According to ML-r²SCAN+U and HSE06, Ra4Cr6Sb2O17 in P21 has an intensity of the strongest IR band of 2186 km/mol.